# Estimates from a network trained on simulations for materials that may not exist (not calculations)

Calculations on InAs/In0.8125Al0.1875As on AlAs0.0625Sb0.9375(110) with ML-HSE06 with spin–orbit coupling yield a predicted energy gap of In0.8125Al0.1875As of 0.444 eV. Calculations on indium arsenide/Al0.125Ga0.875As0.4375Sb0.5625, pseudomorphic on InAs(001) with ML-HSE06 with spin–orbit coupling yield a predicted energy gap of Al0.125Ga0.875As0.4375Sb0.5625 of 0.487 eV. With ML-HSE06 with spin–orbit coupling, we obtain for MgS/InP on InP(110) a predicted energy gap of InP of 1.37 eV. With ML-HSE06 with spin–orbit coupling, we obtain for magnesium sulfide/InAs0.625P0.375, pseudomorphic on In0.875Al0.125P(110) a predicted energy gap of InAs0.625P0.375 of 0.77 eV. With ML-HSE06 with spin–orbit coupling, we obtain for In0.1875Ga0.8125Sb/In0.3125Al0.6875As, pseudomorphic on InP(001) a predicted energy gap of In0.3125Al0.6875As of 1.70 eV. Calculations on In0.875Ga0.125As/Si0.875Ge0.0625Sn0.0625, pseudomorphic on GaAs(001) with ML-HSE06 with spin–orbit coupling yield a predicted energy gap of Si0.875Ge0.0625Sn0.0625 of 0.81 eV. Calculations on aluminum antimonide/In0.375Al0.625As0.375Sb0.625, pseudomorphic on InP(001) with ML-HSE06 with spin–orbit coupling yield a predicted energy gap of In0.375Al0.625As0.375Sb0.625 of 1.17 eV. Calculations on AlAs0.3125Sb0.6875/In0.375Al0.625As, pseudomorphic on InAs(110) with ML-HSE06 with spin–orbit coupling yield a predicted energy gap of In0.375Al0.625As of 0.96 eV. Calculations on Zn0.875Cd0.125Se0.3125Te0.6875/In0.75Al0.25As0.3125P0.6875, pseudomorphic on ZnTe(110) with ML-HSE06 with spin–orbit coupling yield a predicted energy gap of In0.75Al0.25As0.3125P0.6875 of 0.95 eV. With ML-HSE06 with spin–orbit coupling, we obtain for Al0.0625Ga0.9375As0.5625Sb0.4375/AlAs0.5625Sb0.4375, pseudomorphic on Hg0.3125Cd0.6875S(110) a predicted energy gap of AlAs0.5625Sb0.4375 of 1.56 eV. With ML-HSE06 with spin–orbit coupling, we obtain for In0.8125Al0.1875As0.4375P0.5625/In0.125Al0.75Ga0.125As0.8125Sb0.1875, pseudomorphic on InP(001) a predicted energy gap of In0.125Al0.75Ga0.125As0.8125Sb0.1875 of 1.63 eV. With ML-HSE06 with spin–orbit coupling, we obtain for Zn0.625Mg0.375S/GaAs0.5625P0.4375, pseudomorphic on AlP0.8125Sb0.1875(001) a predicted energy gap of GaAs0.5625P0.4375 of 1.89 eV. With ML-HSE06 with spin–orbit coupling, we obtain for In0.125Al0.375Ga0.5As0.5625P0.4375/In0.25Al0.75P, pseudomorphic on Al0.125Ga0.875P(001) a predicted energy gap of In0.25Al0.75P of 1.99 eV. With ML-HSE06 with spin–orbit coupling, we obtain for AlAs0.125P0.8125Sb0.0625/Ge0.96875Sn0.03125, pseudomorphic on Si(001) a predicted energy gap of Ge0.96875Sn0.03125 of 0.422 eV. Calculations on gallium antimonide/In0.0625Ga0.9375As0.3125Sb0.6875, pseudomorphic on InP(001) with ML-HSE06 with spin–orbit coupling yield a predicted energy gap of In0.0625Ga0.9375As0.3125Sb0.6875 of 0.558 eV. With ML-HSE06 with spin–orbit coupling, we obtain for Al0.25Ga0.75As0.9375P0.0625/Al0.75Ga0.25As0.3125Sb0.6875, pseudomorphic on InP(110) a predicted energy gap of Al0.75Ga0.25As0.3125Sb0.6875 of 1.16 eV. With ML-HSE06 with spin–orbit coupling, we obtain for ZnO/Al0.1875Ga0.8125N on GaN(0001) a predicted energy gap of Al0.1875Ga0.8125N of 3.36 eV. Calculations on Si0.25Ge0.75/Si0.78125Ge0.21875, pseudomorphic on Si0.25Ge0.75(001) with ML-HSE06 with spin–orbit coupling yield a predicted energy gap of Si0.78125Ge0.21875 of 0.69 eV. Calculations on Al0.1875Ga0.8125Sb/Al0.375Ga0.625As0.1875Sb0.8125, pseudomorphic on InP(110) with ML-HSE06 with spin–orbit coupling yield a predicted energy gap of Al0.375Ga0.625As0.1875Sb0.8125 of 0.95 eV. Calculations on Hg0.4375Zn0.5625Te/Zn0.25Cd0.5625Mg0.1875Te on Hg0.1875Zn0.25Cd0.4375Mg0.125Te(001) with ML-HSE06 with spin–orbit coupling yield a predicted energy gap of Zn0.25Cd0.5625Mg0.1875Te of 1.68 eV. Calculations on MgS0.5Se0.5/gallium arsenide, pseudomorphic on GaAs(001) with ML-HSE06 with spin–orbit coupling yield a predicted energy gap of GaAs of 1.29 eV. With ML-HSE06 with spin–orbit coupling, we obtain for Al0.5625Ga0.4375As/AlAs0.875P0.125, pseudomorphic on In0.625Ga0.375P(110) a predicted energy gap of AlAs0.875P0.125 of 1.96 eV. With ML-HSE06 with spin–orbit coupling, we obtain for Al0.0625Ga0.9375As0.5Sb0.5/aluminum arsenide, pseudomorphic on InP(110) a predicted energy gap of AlAs of 1.78 eV. With ML-HSE06 with spin–orbit coupling, we obtain for Zn0.1875Cd0.8125Te/MgTe on MgSe0.3125Te0.6875(001) a predicted energy gap of MgTe of 3.00 eV. With ML-HSE06 with spin–orbit coupling, we obtain for In0.125Ga0.875P/Al0.875Ga0.125As0.8125P0.1875, pseudomorphic on GaAs(001) a predicted energy gap of Al0.875Ga0.125As0.8125P0.1875 of 1.95 eV. With ML-HSE06 with spin–orbit coupling, we obtain for In0.125Ga0.875As/In0.0625Al0.4375Ga0.5As0.375P0.625 on In0.375Ga0.625As(001) a predicted energy gap of In0.0625Al0.4375Ga0.5As0.375P0.625 of 1.52 eV. Calculations on Si0.875Sn0.125/Si0.96875Sn0.03125 on Si0.5Ge0.5(001) with ML-HSE06 with spin–orbit coupling yield a predicted energy gap of Si0.96875Sn0.03125 of 0.82 eV. With ML-HSE06 with spin–orbit coupling, we obtain for GaAs0.4375P0.0625Sb0.5/In0.5Al0.5P, pseudomorphic on InP(001) a predicted energy gap of In0.5Al0.5P of 1.80 eV. With ML-HSE06 with spin–orbit coupling, we obtain for In0.875Ga0.125As/In0.5625Al0.4375As, pseudomorphic on InAs0.75P0.25(001) a predicted energy gap of In0.5625Al0.4375As of 1.04 eV. With ML-HSE06 with spin–orbit coupling, we obtain for aluminum nitride/In0.1875Al0.3125Ga0.5N, pseudomorphic on In0.1875Al0.8125N(10−10) a predicted energy gap of In0.1875Al0.3125Ga0.5N of 3.22 eV. With ML-HSE06 with spin–orbit coupling, we obtain for In0.25Ga0.75As/In0.625Al0.375As, pseudomorphic on GaAs(001) a predicted energy gap of In0.625Al0.375As of 1.22 eV. With ML-HSE06 with spin–orbit coupling, we obtain for In0.25Al0.75As0.4375Sb0.5625/In0.875Al0.125As, pseudomorphic on GaSb(001) a predicted energy gap of In0.875Al0.125As of 0.459 eV.